Crystal & Space group & System & Theory & Result \\
\hline
orthorhombic Al$_{2}$Zn$_{10}$Y & Fmmm, orthorhombic & - & ML-DFT-r2SCAN & estimated energy gap 0.00 eV \\
Ta2TiB6 & P6/mmm & - & ML-DFT-PBEsol & room-temperature resistivity 7.7 μΩ cm \\
A15 W & - & isolated Mn impurity & ML-DFT-r2SCAN & solution energy relative to the elemental solute 0.48 eV \\
CuAu(101) deposited on β-gallia-type Ga$_{2}$O$_{3}$(010) & - & - & ML-r²SCAN+rVV10 with HSE06 band edges & E$_{c}$ − E$_{F}$ at the interface 1.52 eV \\